Output of a DFT surrogate for real and hypothetical materials (not first-principles results).

ML-r²SCAN predicts that ullmannite-type BiIrS has an optical permittivity ε_opt of 19.

ML-r²SCAN and r²SCAN+rVV10 gives P2S7 (space group P-1) an optical permittivity ε_opt of 5.0.